Machine-learning estimates, not calculations

## film of Pm-3m TmMg(110) on R-3m LiRhO2(0001)
estimated r²SCAN+rVV10 results
remark: this method failed a lab check: work of separation
ideal work of separation (W_sep): 2.46 J/m^2

## P6/mmm ScB2(10-11) on Fd-3m TiW(110) [bcc (110)]
estimated r²SCAN+rVV10 results
ideal work of separation (W_sep): 4.07 J/m^2